Approximate values from a learned model

[ML-hybrid DFT (HSE06)] orthorhombic SrBiO2Br (space group Cmcm): high-frequency dielectric constant = 3.94
[ML-r²SCAN with HSE06 band edges] MoPt2Si3/SiGe(110) Schottky contact (remark: this method failed a lab check): Schottky barrier Φ_n = 0.84 eV
[ML-DFT (r2SCAN)] tetragonal LiTa2Pt2 (space group P4/mbm): predicted band gap E_g = 0.00 eV
[ML-r²SCAN+rVV10] monoclinic Sr3SnO5 (space group P2_1), neutral vacant O site, oxygen chemical potential at its upper limit: defect formation energy = 3.92 eV
[ML-DFT (r2SCAN)] GaAl3 (space group Pm-3m), Al and Ga on each other's sites, charge: 0: swap energy ΔE_swap for two nearby atoms = 0.13 eV
[ML-r²SCAN with HSE06 band edges] Nb3Ga/ZnO(0001) Schottky contact (remark: this method failed a lab check): Schottky barrier Φ_n = -0.59 eV
[ML-HSE06, on the structure from r²SCAN+rVV10] cubic Mg4MnTe5 (space group P-43m): high-frequency dielectric constant = 5.13
[ML-r²SCAN, from the Fermi surface] monoclinic Hf2S3 (space group Cc): average unscreened plasma frequency = 3.35 eV
[ML-r²SCAN+D3] germanium-antimony-tellurium glass (23 at.% Ge, 9 at.% Sb and 68 at.% Te) (remark: a learned potential made the glass): formation energy = 0.05 eV per atom
[ML-HSE06 with spin–orbit coupling] AlxGa1−xP (x = 0.5)/AlxGa1−xP (x = 0.375) heterojunction (substrate: ZnS(110)) (remark: this method failed a lab check): valence band offset E_v(Al0.5Ga0.5P) − E_v(Al0.375Ga0.625P) = -0.09 eV
[ML-r²SCAN+U] orthorhombic Rb2BaIO5 (space group Immm): predicted band gap E_g = 0.34 eV
[ML-DFT (r2SCAN)] rhombohedral V2CSb (space group R-3m): ΔH_f = -0.34 eV per atom